# Learned estimates of DFT results for materials that may not exist (not simulated directly)

When the (100) surface plane of Li2AcBS4 (space group I-42m) is calculated with ML-r2SCAN meta-GGA, the specific surface energy is 0.48 J m⁻².
When the (24-1) surface plane of Ag2MoO4 (space group Cm) is calculated with ML-r2SCAN meta-GGA, the specific surface energy is 0.37 J m⁻².
When the (110) surface plane of SrZnSe2 (space group I-42d) is calculated with ML-r2SCAN meta-GGA, the specific surface energy is 0.39 J m⁻².
We ran ML-r²SCAN+U+rVV10 on the (010) surface of PbMoO4 (space group P21/c) and found that its specific surface energy is 0.40 J m⁻².